The numbers that follow are not calculations or measurements: all are machine-learned estimates of what the specified method would give. Some random noise has been added.

Density functional theory with surrogate r2SCAN+rVV10 puts the relaxed separation work (lower of the values for leaving the impurity on the film or on the substrate) for NiSi(210) (MnP structure) covered first with O at a dose of 2.1e14 cm^-2 and then with Bi(0001) (remark: this method has passed no lab check, and failed one on pairs that react) at 1.2 J/m².
System: one Si atom in place of a host Ge atom in the interfacial region of Er5Si3/Ge(001) (remark: an idealized interface); functional: surrogate r2SCAN; minimum segregation energy (interface minus semiconductor interior, at the most favourable site): -0.4 eV.
What does surrogate HSE06 give for the pair dissociation energy (energy needed to split the neutral pair into isolated neutral defects) of bulk hexagonal BN with one S atom in place of a host N atom sitting right next to interstitial S? 5.4 eV.
In this work, the binding energy (energy released when two neutral defects form a neutral pair) for a defect pair in zinc-blende ZnS with a single Hf interstitial next to one P atom in place of a host Zn atom at the surrogate HSE06 level is about 4.3 eV.
According to surrogate HSE06, the pair binding energy (neutral charge states, negative if unbound) for a substitutional W atom and substitutional S on the Si site in adjacent positions in the Si lattice equals 2.08 eV.
Here the relaxed separation work (lower of the values for leaving the impurity on the film or on the substrate) for the Rh(001)/TiO2(110) (rutile structure) boundary decorated with a sheet density of 6.5e14 B atoms per cm² (remark: this method failed a lab check: a work of adhesion's change between two substrates) is given by surrogate r2SCAN+rVV10 as 1.3 J/m².
Within surrogate r2SCAN, the work of separation (relaxed, with the impurity staying on whichever surface gives the lower energy) for the Cu(001)/CaF2(111) (fluorite structure) interface after the addition of 0.42 ML of Cr (remark: not checked against measurements) comes to 0.9 J/m².
When the nearest-neighbour pair of the Br-on-Si substitution and one Ag atom in an interstitial position in Si is treated with surrogate HSE06, the pair stabilization energy (energy saved by combining two neutral defects into a neutral complex) is 1.4 eV.
